According to ML-r²SCAN, against HSE06's band edges, substitutional Hf on the Ta site (HfTa) in orthorhombic TlCu2TaS4 (#40) has a defect's deepest level, from the nearer band edge of 0.354 eV.
At the ML-r²SCAN, against HSE06's band edges level, substitutional P on the Se site (PSe) in triclinic Cu2InAlSeS3 (#1) shows a defect's deepest level, from the nearer band edge of 0.65 eV.
At the ML-r²SCAN+rVV10, against HSE06's band edges level, substitutional Ge on the P site (GeP) in monoclinic ZnP2I (#14) shows a defect's deepest level, from the nearer band edge of 0.69 eV.
According to ML-r²SCAN+rVV10, against HSE06's band edges, substitutional Mn on the In site (MnIn) in monoclinic InTeI (#14) has a defect's deepest level, from the nearer band edge of 0.86 eV.